Predictions of a model fitted to DFT for known or invented materials (not calculations).

Ti2Ga3 on CdZnTe2(001) by ML-r²SCAN with HSE06 band edges (remark: this method failed a lab check) -> φ_Bn 0.73 eV
Hf2Ga3 on AlGaAs2(110) by ML-r²SCAN with HSE06 band edges (remark: this method failed a lab check) -> φ_Bn 0.79 eV